Approximate values from a learned model for known or invented materials (not first-principles results).

rhombohedral CaSc2TiO6 (R3), zirconium-for-scandium substitution (Zr_Sc) by ML-HSE06 (remark: further charges may be stable) -> transition level ε(+/0) measured from the VBM 4.16 eV
orthorhombic CaB4S7 (Pmn21), sulfur self-interstitial (S_i) by ML-r2SCAN+rVV10 with HSE06 band edges (remark: further charges may be stable) -> transition level ε(+/0) measured from the VBM 1.11 eV
monoclinic PbTiO4 (Pc), carbon-for-oxygen substitution (C_O) by ML-HSE06 (remark: further charges may be stable) -> transition level ε(+/0) measured from the VBM 2.43 eV
In4B6O15 (R3), B on In's site by ML-DD-RSH-CAM (remark: further charges may be stable) -> transition level ε(+/0) measured from the VBM 2.30 eV
Al2Mo3O12 (Pbcn), Ni on Mo's site by ML-HSE06 (remark: further charges may be stable) -> transition level ε(+/0) measured from the VBM 1.61 eV
monoclinic PdSeO3 (C2/m), chlorine-for-oxygen substitution (Cl_O) by ML-HSE06 (remark: further charges may be stable) -> transition level ε(+/0) measured from the VBM 1.27 eV
tetragonal LuVO4 (I41/a), hydrogen interstitial defect (H_i) by ML-DD-RSH-CAM (remark: further charges may be stable) -> transition level ε(+/0) measured from the VBM 2.53 eV
tetragonal MgHgSi2P4 (I-4), strontium-for-mercury substitution (Sr_Hg) by ML-r2SCAN with HSE06 band edges (remark: further charges may be stable) -> transition level ε(+/0) measured from the VBM 0.09 eV
orthorhombic Tl2CdSiO4 (Pmn21), indium-for-cadmium substitution (In_Cd) by ML-HSE06 (remark: further charges may be stable) -> transition level ε(+/0) measured from the VBM 2.02 eV
monoclinic AlY3O6 (C2), zirconium-for-yttrium substitution (Zr_Y) by ML-DD-RSH-CAM (remark: further charges may be stable) -> transition level ε(+/0) measured from the VBM 6.34 eV
tetragonal CdIn2SnAs4 (I-42m), arsenic vacancy (V_As) by ML-HSE06 (remark: further charges may be stable) -> transition level ε(+/0) measured from the VBM 0.38 eV
LiNdMo2O8 (Pbcn), Zr on Nd's site by ML-r2SCAN with HSE06 band edges (remark: further charges may be stable; 4f levels left out) -> transition level ε(+/0) measured from the VBM 4.00 eV